Surrogate-model predictions

Formula & System & Method & Result \\
\hline
monoclinic gallium sesquioxide & Cr interstitial defect next to a Ga-site vacancy & ML-predicted HSE & association energy (energy cost of separating the pair) for neutral pair from neutral constituents 7.54 eV \\
rutile germanium(IV) oxide & Y atom occupying a Ge lattice site next to a Sr atom occupying a Ge lattice site & ML-estimated HSE & association energy (energy cost of separating the pair) for (Sr_Ge–Y_Ge)⁺ formed from Sr_Ge⁺ + Y_Ge⁰ 1.19 eV \\